Surrogate-model predictions for real and hypothetical materials:

Q: What does ML-r2SCAN give for Hf₁₅OsO₃₂ in P1?
A: The K0 is 220 GPa.

Q: What does ML-r2SCAN give for a (120) slab of RaSnO₃ in Pbcm?
A: The surface energy per unit area is 0.9 J/m².

Task: estimate the ML-r2SCAN with HSE06 band edges result for 3C-SiC(110) with a Sc₃Si₅ overlayer (remark: this method failed a lab check).
Answer: n-type barrier height 0.5 eV

Task: estimate the ML-r2SCAN+rVV10 result for SrAuScSe₃ in Cmcm.
Answer: mh 0.6 m0

Q: What does ML-r2SCAN give for PaPd₂Sb in Fm3̄m?
A: The E_form is -0.7 eV/atom.

Task: estimate the ML-r2SCAN with HSE06's shift result for a-Si–Te–Se (47 at.% Si, 11 at.% Te and 42 at.% Se) (remark: a learned potential made the glass; this method failed a lab check).
Answer: predicted Tauc bandgap Eg 1.8 eV

Task: estimate the ML-r2SCAN result for Na3AlSe3 in Cm.
Answer: ion-clamped dielectric constant (r²SCAN) 3.9

Task: estimate the ML-r2SCAN+rVV10 with HSE06 band edges result for strontium titanate (100) [Pm3̄m] deposited on samarium oxyiodide (001) [P4/nmm] (remark: 4f levels left out).
Answer: VBO (SrTiO₃ relative to SmOI) 0.6 eV

Q: What does ML-HSE06 with spin–orbit coupling give for AlAs₀.₁₈₇₅P₀.₈₁₂₅/In₀.₉₃₇₅Ga₀.₀₆₂₅P, coherently strained to (110)-oriented GaP (remark: this method failed a lab check)?
A: The VBO (AlAs₀.₁₈₇₅P₀.₈₁₂₅ relative to In₀.₉₃₇₅Ga₀.₀₆₂₅P) is -0.8 eV.

Task: estimate the ML-BEEF-vdW, on RPBE's structures result for a (100) slab of LiBiSe₂ in Fd3̄m.
Answer: BEEF-vdW adsorption energy of CO -0.2 eV

Q: What does ML-r2SCAN with HSE06's shift give for a-AlLaHfOx (Al:La:Hf = 50:32:18) (remark: a learned potential made the glass; this method failed a lab check)?
A: The predicted Tauc bandgap Eg is 5.8 eV.

Task: estimate the ML-r2SCAN+rVV10 result for K2HgTe2 in Ibam.
Answer: predicted band gap 1.5 eV

Task: estimate the ML-r2SCAN result for a dilute P impurity in α-chromium.
Answer: enthalpy of solution from the pure element -0.1 eV

Task: estimate the ML-HSE06 with spin–orbit coupling result for In₀.₃₁₂₅Al₀.₂₅Ga₀.₄₃₇₅As/Hg₀.₁₈₇₅Cd₀.₁₈₇₅Mg₀.₆₂₅S₀.₉₃₇₅Te₀.₀₆₂₅, coherently strained to (110)-oriented InP (remark: this method failed a lab check).
Answer: CBO (Hg₀.₁₈₇₅Cd₀.₁₈₇₅Mg₀.₆₂₅S₀.₉₃₇₅Te₀.₀₆₂₅ relative to In₀.₃₁₂₅Al₀.₂₅Ga₀.₄₃₇₅As) 0.0 eV

Task: estimate the ML-r2SCAN result for the neutral V_Sc defect in YScZnMg in F4̄3m (Sc-rich).
Answer: defect formation enthalpy ΔHf 1.6 eV

Q: What does ML-r2SCAN+rVV10 give for Co(0001) on Nb-ended NbB2(0001) (aluminium diboride structure) (remark: this method failed a lab check)?
A: The work of separation W_sep is 5.2 J/m².

Task: estimate the ML-r2SCAN, from the Fermi surface result for ScV₂Zn₈Ag in Fmmm.
Answer: average plasma frequency ωp 2.6 eV

Q: What does ML-HSE06 give for In on Sn's site in Ba3Sn2 in P43212 (remark: further charges may be stable)?
A: The E(0/-) - E_VBM is 0.4 eV.

Q: What does ML-r2SCAN give for Sc₂ZrN₃ in P3̄m1?
A: The E_form is -2.1 eV/atom.

Q: What does ML-r2SCAN+rVV10 give for boron arsenide (110) [F4̄3m] on top of germanium selenide (001) [Pnma] (remark: this method failed a lab check)?
A: The work of separation W_sep is 0.7 J/m².

Q: What does ML-r2SCAN give for the (112) surface of Zr2Cu2Ga in Ibam?
A: The work function φ is 4.1 eV.

Task: estimate the ML-r2SCAN+rVV10 with HSE06 band edges result for thulium oxysulfide (0001) [P3̄m1] deposited on lithium arsenide (101̄0) [P6₃/mmc] (remark: 4f levels left out).
Answer: VBO (Tm₂O₂S relative to Li₃As) -2.3 eV

Task: estimate the ML-HSE06 with spin–orbit coupling result for In0.1875Al0.125Ga0.6875As0.5P0.5/In0.3125Ga0.6875P on GaAs(001) (remark: this method failed a lab check).
Answer: CBO (In₀.₃₁₂₅Ga₀.₆₈₇₅P relative to In₀.₁₈₇₅Al₀.₁₂₅Ga₀.₆₈₇₅As₀.₅P₀.₅) 0.0 eV

Q: What does ML-r2SCAN with HSE06 band edges give for germanium(111) with a LaOs₂ overlayer (remark: this method failed a lab check)?
A: The n-type barrier height is 0.5 eV.